Estimates, from a fitted model

ML-estimated band-gap energy [eV]:
Mg₃PN | 1.61
Si₃As₄ | 1.10
Cs3V4Fe3S16 | 0.91
CaAl2Sb4O14 | 4.05
Fe₄PS₃O₁₆ | 3.22
Cs₂SeCl₅.₉Br₀.₁ | 2.82
Al0.3C0.7 | 2.24
P₄Pb₉O₁₅ | 3.32